Estimated by a model fitted to DFT

{"compound": "Cmcm BaPd(010) on P42/m PdS(001)", "method": "ML-estimated r2SCAN+rVV10", "remark": "this method failed a lab check: work of separation", "work per unit area to separate the interface into two free surfaces [J m-2]": 1.98}
{"compound": "cubic AlP(100) grown on monoclinic Bi2In4S9(001)", "method": "ML-estimated r2SCAN+rVV10", "work per unit area to separate the interface into two free surfaces [J m-2]": 1.09}
{"compound": "P6/mmm YbSi2(10-11) on P21212 Pd7Se4(100)", "method": "ML-estimated r2SCAN+rVV10", "work per unit area to separate the interface into two free surfaces [J m-2]": 2.59}
{"compound": "cubic ScPt3(100) grown on tetragonal PbTiO3(100)", "method": "ML-estimated r2SCAN+rVV10", "remark": "this method failed a lab check: work of separation", "work per unit area to separate the interface into two free surfaces [J m-2]": 2.5}
{"compound": "aluminium diboride-type MgB2(10−11) covered by Ti(0001)", "method": "ML-estimated r2SCAN+rVV10", "remark": "this method has passed no lab check, and failed one on pairs that react", "reversible work per unit area to separate the interface into two free surfaces [J m-2]": 3.98}
{"compound": "TaN(11-20) (P-62m) grown on tetragonal V8N(100)", "method": "ML-estimated r2SCAN+rVV10", "work per unit area to separate the interface into two free surfaces [J m-2]": 5.43}
{"compound": "α-AlAsO4(01-12) grown on cubic C(110)", "method": "ML-estimated r2SCAN+rVV10", "work per unit area to separate the interface into two free surfaces [J m-2]": 1.55}
{"compound": "P-62m Pt2Ge(10-11) on P41212 Ti5Si4(101)", "method": "ML-estimated r2SCAN+rVV10", "work per unit area to separate the interface into two free surfaces [J m-2]": 4.15}
{"compound": "hexagonal Mg(10-11) grown on cubic TaIr3(110)", "method": "ML-estimated r2SCAN+rVV10", "work per unit area to separate the interface into two free surfaces [J m-2]": 3.94}
{"compound": "cubic V3Sn(110) grown on cubic CsAu(110)", "method": "ML-estimated r2SCAN+rVV10", "remark": "this method failed a lab check: work of separation", "work per unit area to separate the interface into two free surfaces [J m-2]": 1.6}
{"compound": "tetragonal Nb5Si3(101) grown on L10 NbIr(101)", "method": "ML-estimated r2SCAN+rVV10", "work per unit area to separate the interface into two free surfaces [J m-2]": 4.55}
{"compound": "rhombohedral AlF3(10-14) grown on trigonal Li2ZrF6(10-10)", "method": "ML-estimated r2SCAN+rVV10", "work per unit area to separate the interface into two free surfaces [J m-2]": 0.97}